Machine-learning estimates, not calculations

Q: What does ML-predicted r2SCAN+rVV10 give for a film of cubic Nb₃Sn (100) on L12 NbIr₃ (110)?
A: The work of separation W_sep is 5.54 J m-2.

Q: What does ML-predicted r2SCAN+rVV10 give for a film of rhombohedral Ni₃S₂ (101̄1) on monoclinic La₂Si₂O₇ (001) (remark: this method failed a lab check: work of separation)?
A: The work of separation W_sep is 0.74 J m-2.

Task: estimate the ML-predicted r2SCAN+rVV10 result for Fm-3m Co(100) on Fdd2 Y3Ge5(011).
Answer: work of separation W_sep 3.36 J m-2

Task: estimate the ML-predicted r2SCAN+rVV10 result for a film of cubic DyH₂ (111) on hcp Er (0001).
Answer: work of separation W_sep 2.13 J m-2

Task: estimate the ML-predicted r2SCAN+rVV10 result for a film of tetragonal Ti₅Si₄ (001) on cubic ZrRu (100).
Answer: work of separation W_sep 4.87 J m-2

Q: What does ML-predicted r2SCAN+rVV10 give for a film of cubic TiN (100) on rhombohedral KNdS₂ (0001) (remark: this method failed a lab check: work of separation)?
A: The work of separation W_sep is 0.25 J m-2.

Task: estimate the ML-predicted r2SCAN+rVV10 result for a film of tetragonal SrS₂ (001) on tetragonal CaO₂ (001).
Answer: work of separation W_sep 0.32 J m-2

Task: estimate the ML-predicted r2SCAN+rVV10 result for a film of orthorhombic Sc₂Te₃ (001) on tetragonal AgLaOS (102).
Answer: work of separation W_sep 0.81 J m-2